Surrogate-model predictions

- hcp Lu(10-10)/L12 NbIr3(100) stack: surrogate r²SCAN+rVV10 interface separation energy 5.38 J m⁻²
- Ir(001) coating on NaF(110): surrogate r²SCAN+rVV10 (remark: this method failed a lab check: a work of adhesion's change between two substrates) work of interfacial separation per unit area 0.72 J m⁻²
- Cmcm Hf3AlN(021) on Cmce CoGe2(110): surrogate r²SCAN+rVV10 interface separation energy 3.98 J m⁻²
- I41md NbAs(001) on R-3c Al2O3(01-12): surrogate r²SCAN+rVV10 (remark: this method failed a lab check: work of separation) interface separation energy 2.36 J m⁻²
- tetragonal FePt(101)/orthorhombic Cu2GeTe3(121) stack: surrogate r²SCAN+rVV10 interface separation energy 1.95 J m⁻²
- Pnma SrRuO3(010) on I-42d MgGeP2(001): surrogate r²SCAN+rVV10 (remark: this method failed a lab check: work of separation) interface separation energy 2.39 J m⁻²
- fcc Pd(100)/cubic InAs(100) stack: surrogate r²SCAN+rVV10 (remark: this method failed a lab check: work of separation) interface separation energy 3.29 J m⁻²
- Fd-3m ScNi2(100) on Fm-3m ErSb(100): surrogate r²SCAN+rVV10 interface separation energy 2.2 J m⁻²
- 413 MAX phase AlTi4N3(0001)/orthorhombic Cd2GeAs4(001) stack: surrogate r²SCAN+rVV10 (remark: this method failed a lab check: work of separation) interface separation energy 2.84 J m⁻²
- Fm-3m Yb(111) on Pm-3m MgPd(100): surrogate r²SCAN+rVV10 interface separation energy 3.17 J m⁻²
- Pm-3m NbO(100) on P4/mmm NbIr(110): surrogate r²SCAN+rVV10 interface separation energy 4.43 J m⁻²
- phase III KNO3(11-20)/rhombohedral NaRhO2(10-14) stack: surrogate r²SCAN+rVV10 interface separation energy 0.79 J m⁻²
- orthorhombic Ir3Si4(100)/tetragonal TiAl3(001) stack: surrogate r²SCAN+rVV10 interface separation energy 3.56 J m⁻²
- P212121 BaSiO3(001) on Pnnm FeSe2(001): surrogate r²SCAN+rVV10 interface separation energy 0.94 J m⁻²
- orthorhombic Ru5Si3(100)/TaN(11-20) (P-6m2) stack: surrogate r²SCAN+rVV10 interface separation energy 4.17 J m⁻²
- Pm-3m FeNi3(111) on I4mm Pb2ZrTiO6(110) [perovskite (100)]: surrogate r²SCAN+rVV10 (remark: this method failed a lab check: work of separation) interface separation energy 1.43 J m⁻²